These notes report only estimates from a machine-learned model of what the named methods would give, not calculations or measurements. Some random noise has been added.

According to ML-HSE06, the defect binding energy (pair and separate parts all uncharged, positive means bound) for the 1NN complex of the N-on-As substitution with Be occupying one Ga site in In0.5Ga0.5As, with In and Ga in alternate (001) planes (the real alloy is mostly random) equals 0.2 eV.
For reference, the ML-HSE06 pair dissociation energy (energy needed to split the neutral pair into isolated neutral defects) for the nearest-neighbour pair of Hf at an interstitial site and a single N interstitial in Ge is 2.9 eV.
Evaluating the dopant segregation energy (positive if the dopant prefers the semiconductor interior to every interface site) for an extra Ni atom between lattice sites at the junction of Mo3Ge and Si(111) (remark: an idealized interface) with ML-r2SCAN gives -1.5 eV.
With exchange and correlation described by ML-HSE06, the neutral-state binding energy for the Ca_Y substitutional defect adjacent to one B atom in an interstitial position in bixbyite Y2O3 is 5.78 eV.
For the Au(111)/Pd-ended PdCoO2(0001) (delafossite structure) boundary decorated with Cl at a coverage of 0.57 ML (remark: not checked against measurements), the ML-r2SCAN work of separation (relaxed separated slabs minus the joined interface, per unit area, with the impurity on its preferred side) is 0.4 J/m2.
